Output of a DFT surrogate for known or invented materials

## EuAl2S4 (Fddd, orthorhombic)
ML-r2SCAN meta-GGA results
optical permittivity ε_opt: 4.80

## RbFe2Se3 (Cmcm, orthorhombic)
ML-HSE06 hybrid DFT results
optical permittivity ε_opt: 5.98

## CaSiO3 (P-1, triclinic)
ML-HSE06 hybrid DFT results
optical permittivity ε_opt: 2.67

## Li2CaLuMgGaN4 (P2_1/m, monoclinic)
ML-r2SCAN and PBEsol+U results
optical permittivity ε_opt: 6.22